ML estimates (not simulated directly)

We ran ML-r²SCAN with HSE06 band edges on Li on Be's site in Cu2BeSnSe4 in I-4 (remark: further charges may be stable) and found that its transition level above valence band (0/-1) is 0.04 eV.